Output of a DFT surrogate for real and hypothetical materials (not calculations)

ML-r2SCAN+rVV10 with HSE06 band edges predicts that a europium-for-antimony substitution in Al1 Ga2 Sb3 [I-4m2, no. 119] (defect formation energy minimized over growth conditions) (remark: further charges may be stable) has a formation energy with Fermi level in mid gap of 2.48 eV.

ML-r2SCAN+rVV10 gives Ag1 B1 Se2 [P-1, no. 2] (remark: without LO-TO splitting) a top optical phonon of 854 cm⁻¹.

an ML model of the study of adsorption in HSE06+D4 (starting from r2SCAN+rVV10's structures) predicts that the (112) surface of GaSnBi2 [P4/mmm] has an adsorption energy of CO by HSE06+D4 of -0.21 eV.

ML-r2SCAN predicts that SrCu(ClO4)2 [P-1] (remark: without LO-TO splitting) has a top optical phonon of 1152 cm⁻¹.

ML-r2SCAN predicts that Li1 Rh5 V6 [P2/m, no. 10] has an energy of formation of -0.36 eV per atom.

ML-r2SCAN gives B2 Ru5 [P-6m2, no. 187] a bulk modulus of 322 GPa.

ML-r2SCAN+rVV10 predicts that ML MoTe₂ supported on TiSe₂ has a unrelaxed work of separation of 0.30 J/m².

an ML model of a learned potential gives S₀.₇Te₀.₃ glass a density of 3.45 g/cm³.

ML-r2SCAN+rVV10 with HSE06 band edges gives ML phosphorene supported on In(101) (remark: this method failed a lab check) an electron barrier of 0.33 eV.

ML-RPBE gives the (112) surface of Bi5 O12 Ti2 [C2/m, no. 12] an adsorption energy of O by RPBE of 2.57 eV.

ML-r2SCAN gives the (110) surface of As1 O3 Rb2 Tl1 [P2₁3, no. 198] (from the bulk band edges) an ionization potential of 4.12 eV.

ML-r2SCANh predicts that O4 Sn2 Sr1 [I4₁/a, no. 88] has a static permittivity of 11.2.

ML-r2SCAN gives Sr2MgAu [Amm2] an energy of formation of -0.44 eV per atom.

ML-r2SCAN predicts that the (113) surface of La6 Mg1 Ti3 [P2₁/m, no. 11] has a work function of 3.09 eV.

ML-r2SCAN+rVV10 predicts that Ge₁₂Sb₁₇Se₆₁Si₁₀ glass (remark: a learned potential made the glass) has a Young's modulus of 16.8 GPa.

ML-PBEsol predicts that La1 N4 Ti3 [P6₃/mmc, no. 194] has a shear modulus of 145 GPa.